# A fitted model's guesses for real and hypothetical materials (not first-principles results)

| Formula | Symmetry | Case | Theory | Ionization potential [eV] |
|---|---|---|---|---|
| BaMo2S3 | P-1 | (010) slab, from the bulk band edges | ML-HSE06 | 3.42 |